Approximate values from a learned model for possibly hypothetical materials (not calculations):

ML-r2SCAN+U run on Sr6NiO8 in Fm-3m finished: static dielectric constant = 13.4
ML-r2SCAN and HSE06 run on HoSbMoWO9 in C2/c finished: static dielectric constant = 11.0
ML-DFT (r2SCAN) run on LaYGa2O6 in C2 finished: static dielectric constant = 18.7
ML-HSEsol run on Mg2Hg2SSe3 in C2 finished: static dielectric constant = 11.5
ML-DFT (r2SCAN) run on LaAc15O24 in C2 finished: static dielectric constant = 16.8
ML-r2SCAN+U and HSE06 run on LiNiCoF6 in C2/c finished: static dielectric constant = 6.9
ML-r2SCAN and r2SCAN+rVV10 run on Ag2ZnGeSe4 in Pbca finished: static dielectric constant = 10.8
ML-hybrid DFT (HSE06) run on Y6LuP5O26 in C2/c finished: static dielectric constant = 10.3
ML-r2SCAN+rVV10 and HSE06 run on RbFe2S3 in Cmcm finished: static dielectric constant = 8.5
ML-r2SCAN and r2SCAN+rVV10 run on Mg2GeS4 in Fd-3m finished: static dielectric constant = 10.1
ML-DFT (r2SCAN) run on HZnNbO4 in P-1 finished: static dielectric constant = 9.8
ML-r2SCAN, with HSE06's ε∞ run on Na2CuTiS4 in P-1 finished: static dielectric constant = 21.7
ML-r2SCAN+U and HSE06 run on AcCrO3 in Pm-3m finished: static dielectric constant = 27.2
ML-DFT (r2SCAN) run on MgZnBe4N4 in C2/m finished: static dielectric constant = 16.4
ML-DFT (r2SCAN) run on Ca5Si2O8(SO4) in Pnma finished: static dielectric constant = 10.1
ML-DFT (r2SCAN) run on BeAl3GeN5 in P21 finished: static dielectric constant = 8.7
ML-DFT (r2SCAN) run on AgSbS2 in C2/c finished: static dielectric constant = 16.8
ML-r2SCAN and HSE06 run on SrGeO2 in Pnma finished: static dielectric constant = 10.2
ML-r2SCANh run on MgCaSi2P4 in P-4n2 finished: static dielectric constant = 12.9
ML-DFT (r2SCAN) run on BaAlO2(O2) in P1 finished: static dielectric constant = 9.7
ML-r2SCAN+U and HSE06 run on Li2MnSc2O5 in C2/m finished: static dielectric constant = 22.1
ML-r2SCAN, with HSE06's ε∞ run on Sc3LuO6 in C2/m finished: static dielectric constant = 17.8
ML-DFT (r2SCAN) run on Rb3InBi2 in P422 finished: static dielectric constant = 13.2
ML-r2SCAN and HSE06 run on Zn2PN3 in Cc finished: static dielectric constant = 10.0